Within ML-HSE06+SOC, the In$_{0.375}$Al$_{0.625}$As/InAs$_{0.5}$P$_{0.5}$ interface, (001) orientation, at the in-plane lattice constant of InP (remark: this method failed a lab check) is found to have a CBO (InAs$_{0.5}$P$_{0.5}$ relative to In$_{0.375}$Al$_{0.625}$As) of -0.63 eV.
Within ML-HSE06+SOC, the GaSb/Hg$_{0.125}$Mg$_{0.875}$Se interface, (001) orientation, at the in-plane lattice constant of InP (remark: this method failed a lab check) is found to have a CBO (Hg$_{0.125}$Mg$_{0.875}$Se relative to GaSb) of -0.30 eV.
the In$_{0.5}$Ga$_{0.5}$Sb/AlAs interface, (001) orientation, at the in-plane lattice constant of GaSb was studied in ML-HSE06+SOC (remark: this method failed a lab check), where its CBO (AlAs relative to In$_{0.5}$Ga$_{0.5}$Sb) equals -0.06 eV.
Within ML-HSE06+SOC, the AlSb/In$_{0.25}$Al$_{0.75}$As interface, (110) orientation, at the in-plane lattice constant of InAs (remark: this method failed a lab check) is found to have a CBO (In$_{0.25}$Al$_{0.75}$As relative to AlSb) of -0.60 eV.
Within ML-HSE06+SOC, the In$_{0.75}$Ga$_{0.25}$As/In$_{0.1875}$Al$_{0.8125}$As$_{0.1875}$Sb$_{0.8125}$ interface, (001) orientation, at the in-plane lattice constant of GaAs$_{0.875}$P$_{0.125}$ (remark: this method failed a lab check) is found to have a CBO (In$_{0.1875}$Al$_{0.8125}$As$_{0.1875}$Sb$_{0.8125}$ relative to In$_{0.75}$Ga$_{0.25}$As) of 0.48 eV.
Al0.0625Ga0.9375As/InP on GaP(001) was studied in ML-HSE06+SOC (remark: this method failed a lab check), where its CBO (InP relative to Al$_{0.0625}$Ga$_{0.9375}$As) equals -0.43 eV.
the In$_{0.4375}$Al$_{0.3125}$Ga$_{0.25}$As/InP interface, (001) orientation, at the in-plane lattice constant of InAs$_{0.375}$P$_{0.625}$ was studied in ML-HSE06+SOC (remark: this method failed a lab check), where its CBO (InP relative to In$_{0.4375}$Al$_{0.3125}$Ga$_{0.25}$As) equals 0.01 eV.
Within ML-HSE06+SOC, the GaN/Mg$_{0.375}$Cd$_{0.1875}$Zn$_{0.4375}$O interface, (10$\bar{1}$0) orientation, at the in-plane lattice constant of Al$_{0.5}$Ga$_{0.5}$N (remark: this method failed a lab check) is found to have a CBO (Mg$_{0.375}$Cd$_{0.1875}$Zn$_{0.4375}$O relative to GaN) of -0.40 eV.
In0.875Al0.125Sb/MgTe on CdTe(001) was studied in ML-HSE06+SOC (remark: this method failed a lab check), where its CBO (MgTe relative to In$_{0.875}$Al$_{0.125}$Sb) equals 1.19 eV.
the Hg$_{0.3125}$Cd$_{0.6875}$S$_{0.875}$Se$_{0.125}$/Al$_{0.375}$Ga$_{0.625}$As$_{0.5625}$Sb$_{0.4375}$ interface, (001) orientation, at the in-plane lattice constant of InP was studied in ML-HSE06+SOC (remark: this method failed a lab check), where its CBO (Al$_{0.375}$Ga$_{0.625}$As$_{0.5625}$Sb$_{0.4375}$ relative to Hg$_{0.3125}$Cd$_{0.6875}$S$_{0.875}$Se$_{0.125}$) equals 1.08 eV.
InAs0.9375Sb0.0625/AlP0.25Sb0.75 on InP(001) was studied in ML-HSE06+SOC (remark: this method failed a lab check), where its CBO (AlP$_{0.25}$Sb$_{0.75}$ relative to InAs$_{0.9375}$Sb$_{0.0625}$) equals 1.01 eV.
Within ML-HSE06+SOC, Si0.4375Ge0.5625/Si0.21875Ge0.78125 on Si(001) (remark: this method failed a lab check) is found to have a CBO (Si$_{0.21875}$Ge$_{0.78125}$ relative to Si$_{0.4375}$Ge$_{0.5625}$) of 0.09 eV.
the In$_{0.75}$Al$_{0.25}$As/InAs$_{0.5}$P$_{0.5}$ interface, (001) orientation, at the in-plane lattice constant of In$_{0.625}$Al$_{0.375}$As was studied in ML-HSE06+SOC (remark: this method failed a lab check), where its CBO (InAs$_{0.5}$P$_{0.5}$ relative to In$_{0.75}$Al$_{0.25}$As) equals -0.11 eV.
the Zn$_{0.8125}$Cd$_{0.1875}$Te/CdSe interface, (001) orientation, at the in-plane lattice constant of InP was studied in ML-HSE06+SOC (remark: this method failed a lab check), where its CBO (CdSe relative to Zn$_{0.8125}$Cd$_{0.1875}$Te) equals -1.38 eV.
Within ML-HSE06+SOC, Cd0.5Mg0.5S0.5Se0.5/In0.125Al0.125Ga0.75As on GaAs(001) (remark: this method failed a lab check) is found to have a CBO (In$_{0.125}$Al$_{0.125}$Ga$_{0.75}$As relative to Cd$_{0.5}$Mg$_{0.5}$S$_{0.5}$Se$_{0.5}$) of 0.12 eV.
the In$_{0.625}$Ga$_{0.375}$As$_{0.6875}$P$_{0.3125}$/In$_{0.9375}$Ga$_{0.0625}$P interface, (001) orientation, at the in-plane lattice constant of InAs was studied in ML-HSE06+SOC (remark: this method failed a lab check), where its CBO (In$_{0.9375}$Ga$_{0.0625}$P relative to In$_{0.625}$Ga$_{0.375}$As$_{0.6875}$P$_{0.3125}$) equals 0.28 eV.
Within ML-HSE06+SOC, the InAs/In$_{0.4375}$Al$_{0.5625}$As interface, (110) orientation, at the in-plane lattice constant of GaSb (remark: this method failed a lab check) is found to have a CBO (In$_{0.4375}$Al$_{0.5625}$As relative to InAs) of 0.48 eV.
Within ML-HSE06+SOC, the Zn$_{0.1875}$Cd$_{0.8125}$Se/Zn$_{0.375}$Cd$_{0.0625}$Mg$_{0.5625}$S$_{0.4375}$Se$_{0.5625}$ interface, (001) orientation, at the in-plane lattice constant of Zn$_{0.375}$Cd$_{0.625}$Se (remark: this method failed a lab check) is found to have a CBO (Zn$_{0.375}$Cd$_{0.0625}$Mg$_{0.5625}$S$_{0.4375}$Se$_{0.5625}$ relative to Zn$_{0.1875}$Cd$_{0.8125}$Se) of 0.91 eV.
the InAs$_{0.75}$P$_{0.25}$/In$_{0.0625}$Ga$_{0.9375}$Sb interface, (001) orientation, at the in-plane lattice constant of InP was studied in ML-HSE06+SOC (remark: this method failed a lab check), where its CBO (In$_{0.0625}$Ga$_{0.9375}$Sb relative to InAs$_{0.75}$P$_{0.25}$) equals 0.85 eV.
Within ML-HSE06+SOC, AlAs0.625Sb0.375/In0.0625Ga0.9375As on InP(110) (remark: this method failed a lab check) is found to have a CBO (In$_{0.0625}$Ga$_{0.9375}$As relative to AlAs$_{0.625}$Sb$_{0.375}$) of -0.81 eV.
Zn0.5625Cd0.4375Se/Zn0.625Cd0.375S0.0625Se0.9375 on GaAs0.25Sb0.75(001) was studied in ML-HSE06+SOC (remark: this method failed a lab check), where its CBO (Zn$_{0.625}$Cd$_{0.375}$S$_{0.0625}$Se$_{0.9375}$ relative to Zn$_{0.5625}$Cd$_{0.4375}$Se) equals 0.04 eV.
InSb/GaSb on InP0.1875Sb0.8125(001) was studied in ML-HSE06+SOC (remark: this method failed a lab check), where its CBO (GaSb relative to InSb) equals -0.02 eV.
the In$_{0.1875}$Ga$_{0.8125}$As$_{0.0625}$Sb$_{0.9375}$/Hg$_{0.3125}$Zn$_{0.6875}$S$_{0.0625}$Te$_{0.9375}$ interface, (001) orientation, at the in-plane lattice constant of GaSb was studied in ML-HSE06+SOC (remark: this method failed a lab check), where its CBO (Hg$_{0.3125}$Zn$_{0.6875}$S$_{0.0625}$Te$_{0.9375}$ relative to In$_{0.1875}$Ga$_{0.8125}$As$_{0.0625}$Sb$_{0.9375}$) equals 0.16 eV.
Within ML-HSE06+SOC, the Si$_{0.25}$Ge$_{0.75}$/Si$_{0.78125}$Ge$_{0.21875}$ interface, (110) orientation, at the in-plane lattice constant of Si$_{0.25}$Ge$_{0.75}$ (remark: this method failed a lab check) is found to have a CBO (Si$_{0.78125}$Ge$_{0.21875}$ relative to Si$_{0.25}$Ge$_{0.75}$) of -0.33 eV.
Within ML-HSE06+SOC, the Hg$_{0.625}$Cd$_{0.375}$Te/Hg$_{0.3125}$Cd$_{0.6875}$Te interface, (110) orientation, at the in-plane lattice constant of CdTe (remark: this method failed a lab check) is found to have a CBO (Hg$_{0.3125}$Cd$_{0.6875}$Te relative to Hg$_{0.625}$Cd$_{0.375}$Te) of 0.35 eV.
the AlP$_{0.625}$Sb$_{0.375}$/In$_{0.5625}$Al$_{0.125}$Ga$_{0.3125}$P interface, (001) orientation, at the in-plane lattice constant of InP was studied in ML-HSE06+SOC (remark: this method failed a lab check), where its CBO (In$_{0.5625}$Al$_{0.125}$Ga$_{0.3125}$P relative to AlP$_{0.625}$Sb$_{0.375}$) equals 0.03 eV.
the In$_{0.125}$Al$_{0.6875}$Ga$_{0.1875}$As/In$_{0.5625}$Al$_{0.4375}$As interface, (110) orientation, at the in-plane lattice constant of GaSb was studied in ML-HSE06+SOC (remark: this method failed a lab check), where its CBO (In$_{0.5625}$Al$_{0.4375}$As relative to In$_{0.125}$Al$_{0.6875}$Ga$_{0.1875}$As) equals -0.22 eV.
Within ML-HSE06+SOC, the In$_{0.1875}$Ga$_{0.8125}$As$_{0.625}$P$_{0.125}$Sb$_{0.25}$/In$_{0.625}$Ga$_{0.375}$As interface, (110) orientation, at the in-plane lattice constant of InP (remark: this method failed a lab check) is found to have a CBO (In$_{0.625}$Ga$_{0.375}$As relative to In$_{0.1875}$Ga$_{0.8125}$As$_{0.625}$P$_{0.125}$Sb$_{0.25}$) of -0.24 eV.
Within ML-HSE06+SOC, the In$_{0.1875}$Al$_{0.8125}$Sb/In$_{0.8125}$Al$_{0.1875}$As$_{0.6875}$P$_{0.3125}$ interface, (001) orientation, at the in-plane lattice constant of InAs (remark: this method failed a lab check) is found to have a CBO (In$_{0.8125}$Al$_{0.1875}$As$_{0.6875}$P$_{0.3125}$ relative to In$_{0.1875}$Al$_{0.8125}$Sb) of -0.99 eV.
Within ML-HSE06+SOC, the GaAs/In$_{0.3125}$Al$_{0.6875}$As$_{0.125}$P$_{0.875}$ interface, (001) orientation, at the in-plane lattice constant of GaP (remark: this method failed a lab check) is found to have a CBO (In$_{0.3125}$Al$_{0.6875}$As$_{0.125}$P$_{0.875}$ relative to GaAs) of -0.39 eV.
Within ML-HSE06+SOC, the In$_{0.1875}$Ga$_{0.8125}$As/GaSb interface, (001) orientation, at the in-plane lattice constant of GaAs (remark: this method failed a lab check) is found to have a CBO (GaSb relative to In$_{0.1875}$Ga$_{0.8125}$As) of 0.38 eV.
the Al$_{0.75}$Ga$_{0.25}$As$_{0.375}$Sb$_{0.625}$/In$_{0.3125}$Al$_{0.6875}$As interface, (001) orientation, at the in-plane lattice constant of InP was studied in ML-HSE06+SOC (remark: this method failed a lab check), where its CBO (In$_{0.3125}$Al$_{0.6875}$As relative to Al$_{0.75}$Ga$_{0.25}$As$_{0.375}$Sb$_{0.625}$) equals -0.23 eV.